Surrogate-model predictions

ML-predicted HSE06 predicts that the Ag_Hf-Ni_Hf complex in HfO2 (space group Pca21) has a neutral-state association energy of 0.94 eV.
estimated HSE06 predicts that a complex of B in place of one Ga atom and Mg at a Ga site in β-Ga2O3 has a fixed-charge binding energy (q = 0) of 0.54 eV.
ML-estimated HSE06 gives the As_O-N_i complex in baddeleyite (ZrO2) a pair binding energy (As_O(+5) + N_i(+3) → As_O–N_i(+8)) of -1.11 eV.
surrogate HSE06 gives a nearest-neighbor pair of a Li_B substitution and F substituting for N in cubic BN a binding energy evaluated at mid-gap of 4.53 eV.
estimated HSE06 predicts that the Na_Zn-Ni_i complex in wurtzite ZnO (space group P63mc) has a charge-conserving binding energy for Na_Zn(-1) + Ni_i(+2) → Na_Zn–Ni_i(+1) of 1.52 eV.
surrogate HSE06 gives an extra Cl atom between lattice sites as a nearest neighbour of Cd at a site normally held by Al in α-Al2O3 a binding energy when E_F lies at mid-gap of 0.42 eV.
surrogate HSE06 gives the As_N-Sc_Al pair in wurtzite AlN a binding energy (positive if they attract) (As_N(+3) + Sc_Al(0) → As_N–Sc_Al(+3)) of 0.58 eV.
ML-predicted HSE06 predicts that the Se_Si substitutional defect and substitutional Be on the Si site on neighbouring sites in 4H-SiC has a binding energy associated with Be_Si(-1) + Se_Si(+2) → Be_Si–Se_Si(+1) of 1.17 eV.